Machine-learned estimates follow: all values approximate what the named method would give, and none is a calculation or measurement. Some random noise has been added.

If you need the interstitial-to-cluster binding energy for the defect in Ge (Fd-3m) made by adding Cl at an interstitial site to a cluster of three Te substituted next to a vacancy (remark: all defects neutral), estimated HSE06 gives 2.2 eV.
For a system consisting of the 1NN complex of an interstitial Pt atom with Ru at an interstitial site in Ge, the estimated HSE06 pair binding energy (energy of the isolated neutral defects minus that of the neutral pair) is 0.9 eV.
In estimated HSE06, the defect-pair binding energy associated with substitutional As on the Si site next to Be on the Si sublattice in SiGe, ordered as zinc blende (the real alloy is random) (remark: all defects neutral) is 1.2 eV.
Here the sequential binding energy (energy with which the preformed neutral cluster holds one further neutral interstitial) for the complex formed when an extra B atom between lattice sites joins a monovacancy with two Bi substituted in its first shell in silicon is given by estimated HSE06 as 5.3 eV.
The predicted relaxed adhesion energy (work per area to split the interface, minimized over which surface keeps the impurity) for the Ag(111)/Mo-ended CuAl2-type Mo2B(001) boundary decorated with 4.4 N atoms per square nanometre (remark: not checked against measurements), using estimated r2SCAN, is 1.62 J/m2.
At the estimated r2SCAN+rVV10 level, the relaxed work of separation for the Pt(001)/X1 oxyorthosilicate-type La2SiO5(100) interface after the addition of an amount of Mg equivalent to 0.62 ML (remark: this method failed a lab check: a work of adhesion's change between two substrates) is 2.0 J/m².
